According to ML-hybrid DFT (HSE06), a (110) slab of spinel Sc$_{2}$ZnSe$_{4}$ (from the bulk band edges) has a VBM depth below vacuum of 6.13 eV.